# Machine-learning estimates for known or invented materials

crystal; space group; method; remark; result
GeSi₇Ti₄(011) surface; I2₁2₁2₁; ML-DFT-r2SCAN; -; vacuum work function 4.35 eV
junction between Al₀.₇₅Ga₀.₂₅As and GaP₀.₅Sb₀.₅ on In₀.₂₅Ga₀.₇₅As(001); -; ML-HSE06 with spin–orbit coupling; this method failed a lab check; CBO (second layer relative to the first layer) 0.18 eV
S₃Tl₂(111) surface; Ia3̄; ML-r2SCAN+rVV10; -; ionization potential 4.94 eV
amorphous B₀.₄₈Si₀.₂₈H₀.₁₈C₀.₀₆ (2.195 g/cc); -; ML-r2SCAN+rVV10; a learned potential made the glass; energy of formation 0.21 eV per atom
Ca₂F₁₁InLaLi; Pna2₁; ML-r2SCANh; without LO-TO splitting; maximum zone-center phonon frequency (no LO-TO splitting) 537 cm-1
MgZnGePd; Cmmm; ML-DFT-r2SCAN; -; predicted energy gap 0.00 eV
Cu3Au(111) on YF3(111) (β-YF3 structure); -; ML-r2SCAN+rVV10 with HSE06 band edges; -; Ec − EF at the interface 4.40 eV
AsBa₂InS₅; Pnma; ML-r2SCAN+rVV10; -; conduction-band effective mass 0.75 m₀